Estimates from a network trained on simulations for real and hypothetical materials (not first-principles results)

We ran ML-r2SCAN with HSE06 band edges on Mg-site Al (AlMg) in MgTiO₃ (R-3, no. 148) (in the growth that favours it most) (remark: further charges may be stable) and found that its midgap formation energy is -1.1 eV.

We ran ML-r2SCAN+rVV10 with HSE06 band edges on the Cd self-interstitial (Cdᵢ) in ordered Mg₀.₁₂₅Cd₀.₈₇₅S (F-43m, no. 216) (in the growth that favours it most) (remark: further charges may be stable) and found that its midgap formation energy is 0.8 eV.

We ran ML-r2SCAN with HSE06 band edges on P-site O (OP) in Cd₂SnSiP₄ (I-4, no. 82) (in the growth that favours it most) (remark: further charges may be stable) and found that its midgap formation energy is 2.2 eV.

When Bi-site Pb (PbBi) in Bi₄Ti₃O₁₂ (Pc, no. 7) (in the growth that favours it most) is calculated with ML-r2SCAN with HSE06 band edges (remark: further charges may be stable), the midgap formation energy is 0.2 eV.

When Hg-site Cu (CuHg) in ordered Hg₀.₂₅Cd₀.₇₅Se (Pmn2₁, no. 31) (in the growth that favours it most) is calculated with ML-r2SCAN+rVV10 with HSE06 band edges (remark: further charges may be stable), the midgap formation energy is 0.5 eV.

When Th-site La (LaTh) in Th₂Se₅ (Pbcn, no. 60) is calculated with an ML model of the study of a defect (r2SCAN, against HSE06's band edges) (remark: further charges may be stable), the defect formation energy (DFE) with E_F at the center of the band gap, under defect-favoring growth conditions is -0.1 eV.

When Cd-site In (InCd) in CdSe (P6₃mc, no. 186) is calculated with an ML model of the study of a defect (r2SCAN, against HSE06's band edges, with one trapped carrier's self-interaction removed) (remark: further charges may be stable), the defect formation energy (DFE) with E_F at the center of the band gap, under defect-favoring growth conditions is -0.5 eV.

When Ba-site K (K_{Ba}) in apatite-type Ba₅V₃O₁₂F (in the growth that favours it most) is calculated with ML-r2SCAN with HSE06 band edges (remark: further charges may be stable), the midgap formation energy is -0.1 eV.

When a vacant Zr site (VZr) in CuInZrTe₄ (P4₁22, no. 91) (in the growth that favours it most) is calculated with ML-r2SCAN+rVV10 with HSE06 band edges (remark: further charges may be stable), the midgap formation energy is 1.8 eV.

When a vacant Zn site (VZn) in ZnSnP₂ (P-42c, no. 112) is calculated with an ML model of the study of a defect (r2SCAN, against HSE06's band edges) (remark: further charges may be stable), the defect formation energy (DFE) with E_F at the center of the band gap, under defect-favoring growth conditions is 1.9 eV.

We ran ML-r2SCAN with HSE06 band edges on the La self-interstitial (Laᵢ) in La₃AuGeS₇ (P6₃, no. 173) (in the growth that favours it most) (remark: further charges may be stable) and found that its midgap formation energy is 3.8 eV.

When Si-site vanadium in orthorhombic FeSi₂ (in the growth that favours it most) is calculated with ML-r2SCAN with HSE06 band edges (remark: further charges may be stable), the midgap formation energy is 2.4 eV.

When Te-site F (FTe) in KLaTe₂ (R-3m, no. 166) (in the growth that favours it most) is calculated with ML-r2SCAN+rVV10 with HSE06 band edges (remark: further charges may be stable), the midgap formation energy is 0.4 eV.

When P-site Si (SiP) in BaNb₂O₃(PO₄)₂ (R-3c, no. 167) (in the growth that favours it most) is calculated with ML-r2SCAN with HSE06 band edges (remark: further charges may be stable), the midgap formation energy is 1.1 eV.

We ran ML-r2SCAN with HSE06 band edges on Ba-site Na (NaBa) in barium tetragermanate-type BaSi₄O₉ (P321, no. 150) (in the growth that favours it most) (remark: further charges may be stable) and found that its midgap formation energy is 0.1 eV.

We ran ML-r2SCAN with HSE06 band edges on a H interstitial (Hᵢ) in AuCrGeSe₃ (Cmcm, no. 63) (in the growth that favours it most) (remark: further charges may be stable) and found that its midgap formation energy is 1.5 eV.